Machine-learning estimates, not calculations

At the surrogate HSE level, a Sb-on-Ga substitution next to a C-on-N substitution (SbGa–CN) in wurtzite gallium mononitride shows a complex binding energy (E<sub>F</sub> = E<sub>v</sub> + E<sub>g</sub>/2, energy released on pairing) of 1.55 eV.